Surrogate-model predictions for materials that may not exist (not first-principles results).

ML-r2SCAN meta-GGA predicts that AuPt4Zn5 (P4/mmm) has an estimated band gap of 0.00 eV.

ML-HSE06 hybrid DFT gives Nb on Zr's site in Sr2Zr3O8 (C2/m) (remark: further charges may be stable) a transition level above valence band (0/-1) of 4.84 eV.

ML-r2SCAN+rVV10 with HSE06 band edges gives the interface between NiAl(110) and WO3(001) an electron barrier of 0.07 eV.

ML-r2SCAN meta-GGA predicts that the Cd–Hg antisite pair in ordered Zn0.5Hg0.25Cd0.25S (I-42m) (charge: 0) has an energy to exchange two nearby atoms of -0.06 eV.

ML-r2SCAN meta-GGA predicts that ferroelectric Bi2Nb2O9Pb (at 300 kelvin) has an isotopically pure lattice thermal conductivity of 1.14 W/(m K).

an ML model of a learned potential gives Si-Al-Sc-O-N glass (cation ratio Si:Al:Sc = 75:18:7, N/(N+O) = 0.05) a density of 2.40 g/cm³.

ML-r2SCAN+rVV10 gives O7TiY2 (P21/m) a mean electron effective mass of 2.36 electron masses.

ML-r2SCAN meta-GGA predicts that O7Sb3Ta(1 0 3) (P21) has a surface energy of 0.48 J/m².